Surrogate-model predictions

crystal; space group; system; method; remark; result
monoclinic HfO2; -; complex of the Nb_Hf substitutional defect and the Ta-on-Hf substitution at nearest-neighbour separation; ML-estimated HSE06; shallow levels aren't counted; transition level for -1/-2 relative to the VBM 5.38 eV
4H-SiC; P63mc; Cl on C's site next to N on Si's site; estimated HSE06; shallow levels aren't counted; transition level above valence band (+2/+1) 2.19 eV